Estimated by a model fitted to DFT

crystal & theory & remark & result \\
\hline
cubic HfW$_2$(111) on B2 TbMg(100) & ML-r2SCAN+rVV10 & - & work per unit area to separate the interface into two free surfaces 3.71 J/m^2 \\
rhombohedral NaNO$_3$(10$\bar{1}$4) on orthorhombic Sr$_2$Ge(010) & ML-r2SCAN+rVV10 & - & work per unit area to separate the interface into two free surfaces 0.88 J/m^2 \\
Cu(001)/NbB(010) (CrB structure) interface & ML-r2SCAN+rVV10 & this method has passed no lab check, and failed one on pairs that react & reversible work per unit area to separate the interface into two free surfaces 3.61 J/m^2 \\
Fm-3m Pb(111) on Fm-3m NiSi2(110) & ML-r2SCAN+rVV10 & - & work per unit area to separate the interface into two free surfaces 1.3 J/m^2 \\